Properties predicted by machine learning for real and hypothetical materials (not simulated directly).

With ML-HSE06, we obtain for CaPb3S4 (Cmmm) an estimated bandgap energy of 1.08 eV. Calculations on a cobalt(0001) coating on zinc oxide (10−10) with ML-r2SCAN+rVV10 with HSE06 band edges yield a Φ$_{Bn}$ of 0.14 eV. Calculations on orthorhombic Au$_2$SiO$_3$ (P2$_1$2$_1$2$_1$) with ML-r²SCAN yield an estimated bandgap energy of 1.11 eV. With ML-RPBE, we obtain for orthorhombic Cu$_3$Al (100) (Pmma) a ΔE_O (RPBE) of -0.24 eV.